Surrogate-model predictions

Within ML-r2SCAN+rVV10, Mo3Si(100) deposited on RuSi(100) (remark: this method failed a lab check: work of separation) is found to have a work of separation W_sep of 4.9 J m-2. Within ML-r2SCAN+rVV10, TaMoN(001) deposited on ZrN(100) is found to have a work of separation W_sep of 1.6 J m-2. Within ML-r2SCAN+rVV10, Cu3Au(111) deposited on ScB2(10-11) is found to have a work of separation W_sep of 3 J m-2. the Ir(111)/Al-terminated V2AlC(0001) interface was studied in ML-r2SCAN+rVV10 (remark: this method has passed no lab check, and failed one on pairs that react), where its work of separation W_sep equals 5 J m-2. Within ML-r2SCAN+rVV10, Cu3Ge(001) deposited on CsICl2(01-12) (remark: this method failed a lab check: work of separation) is found to have a work of separation W_sep of 0.4 J m-2. Within ML-r2SCAN+rVV10, the Pt(001)/NbSi2(11−21) interface (remark: this method has passed no lab check, and failed one on pairs that react) is found to have a work of separation W_sep of 4.8 J m-2. Within ML-r2SCAN+rVV10, LuS(100) deposited on FeSi(100) (remark: this method failed a lab check: work of separation) is found to have a work of separation W_sep of 2.5 J m-2. Within ML-r2SCAN+rVV10, Mg2Si(110) deposited on MgRh2O4(110) is found to have a work of separation W_sep of 3.7 J m-2. Pb(110) deposited on Bi12SiO20(100) was studied in ML-r2SCAN+rVV10 (remark: this method failed a lab check: work of separation), where its work of separation W_sep equals 0.8 J m-2. the Zr(0001)/Si-terminated V3Si(111) interface was studied in ML-r2SCAN+rVV10 (remark: this method has passed no lab check, and failed one on pairs that react), where its work of separation W_sep equals 4 J m-2. AuZn(110) deposited on LaSn3(110) was studied in ML-r2SCAN+rVV10, where its work of separation W_sep equals 1.7 J m-2. Within ML-r2SCAN+rVV10, rhombohedral Al2O3(0001) deposited on YSF(0001) is found to have a work of separation W_sep of 1.7 J m-2. P63/mmc MnAs(10-10) on I-4 Zr3Te(100) was studied in ML-r2SCAN+rVV10, where its work of separation W_sep equals 2.6 J m-2. cubic La(111) deposited on NaScO2(10-14) was studied in ML-r2SCAN+rVV10 (remark: this method failed a lab check: work of separation), where its work of separation W_sep equals 0.9 J m-2. Within ML-r2SCAN+rVV10, the Cr(110)/SrMoO3(110) interface (remark: this method has passed no lab check, and failed one on pairs that react) is found to have a work of separation W_sep of 2.8 J m-2. MnAs(10-10) deposited on Si(100) was studied in ML-r2SCAN+rVV10 (remark: this method failed a lab check: work of separation), where its work of separation W_sep equals 1.9 J m-2.